These calculated values have been blurred a little, so none is exact

Formula; Symmetry; Case; Functional; Remark; Transition level below conduction band (+1/0) [eV]
o-HfO2; Pca21; La replacing Hf; approximate HSE06; the host may rearrange around La_Hf(+1); 5.06